compound	symmetry	case	functional	electron work function [eV]
HfPt8	I4/mmm	(301) surface	ML-r2SCAN	5.35
LaRhAl4Si2	P4/mmm	(101) facet	ML-r2SCAN	3.50
W6Nb	R-3	(10-11) facet	ML-r2SCAN	3.99
Ba2ZnRuO6	Fm-3m	(100) facet	ML-PBEsol	3.52